Estimated by a model fitted to DFT

Pt3Ge (101) on top of Ta5Si3 (101); ML-predicted r²SCAN+rVV10; ideal work of separation (W_sep): 4.58 J/m2
Ti5Si4 (001) on top of HfC (100); ML-predicted r²SCAN+rVV10; ideal work of separation (W_sep): 3.11 J/m2
Fm-3m NbN(100) on I4/mmm TaNi2(110); ML-predicted r²SCAN+rVV10; ideal work of separation (W_sep): 2.83 J/m2
tetragonal YSi2 (101) on top of Pd3Sn (110); ML-predicted r²SCAN+rVV10; ideal work of separation (W_sep): 3.23 J/m2